Machine-learning estimates, not calculations

A complex of carbon in place of one oxygen atom and an O_i interstitial in α-quartz SiO2 (space group P3221) was studied in estimated HSE06, where its energy released by the reaction C_O(+2) + O_i(0) → C_O–O_i(+2) equals 5.16 eV.
The Ag_Zn-H_i pair in zinc-blende ZnSe (space group F-43m) was studied in ML-HSE06, where its energy gain upon Ag_Zn(-1) + H_i(-1) → Ag_Zn–H_i(-2) equals -0.31 eV.
A complex of the O monovacancy and one Fe atom in place of a host Cu atom at nearest-neighbour separation in cuprite (Cu2O) was studied in ML-estimated HSE06, where its binding energy (positive if they attract) (Fermi level at the valence band's top) equals 0.11 eV.
A complex of one N atom in place of a host Si atom and an extra Co atom between lattice sites at nearest-neighbour separation in silicon was studied in estimated HSE06, where its energy lowering upon pairing, N_Si(-1) + Co_i(+1) → N_Si–Co_i(0) equals 1.57 eV.
F on the N site paired with Ta in place of one Si atom in orthorhombic Si2N2O was studied in surrogate HSE06, where its binding energy in the neutral charge state equals 1.43 eV.
Within surrogate HSE06, Ga on Be's site next to Si on Be's site in wurtzite BeO is found to have a binding energy (positive if they attract) (between neutral defects) of 0.98 eV.
Within ML-HSE06, Be on the In sublattice adjacent to the Zr-on-In substitution in bixbyite In2O3 (space group Ia-3) is found to have a binding energy of the complex formed via Be_In(-1) + Zr_In(+1) → Be_In–Zr_In(0) of 0.52 eV.
Sr on Ge's site next to interstitial Cl in rutile GeO2 was studied in surrogate HSE06, where its binding energy (positive if they attract) (Sr_Ge(0) + Cl_i(+1) → Sr_Ge–Cl_i(+1)) equals 1.25 eV.
Si at a site normally held by O as a nearest neighbour of one N atom in place of a host O atom in α-Al2O3 was studied in ML-HSE06, where its fixed-charge binding energy for N_O(-1) + Si_O(-2) → N_O–Si_O(-3) equals -0.27 eV.
Within estimated HSE06, the Li_Al-O_i complex in wurtzite AlN is found to have a defect-pair binding energy for Li_Al(-2) + O_i(0) → Li_Al–O_i(-2) of 0.84 eV.
Nb on Zr's site next to W on Zr's site in monoclinic ZrO2 was studied in estimated HSE06, where its complex binding energy with E_F at mid-gap equals -0.14 eV.
Mg on Ge's site next to interstitial Li in Ge-I was studied in ML-predicted HSE06, where its binding energy (attraction positive) for Mg_Ge(-2) + Li_i(+1) → Mg_Ge–Li_i(-1) equals 0.71 eV.